Calculated results with some random noise added

approximate HSE06 gives a nearest-neighbor pair of a Li_i interstitial and substitutional magnesium on the hafnium sublattice in monoclinic HfO2 (P21/c) a E_B (neutral) of 4.68 eV.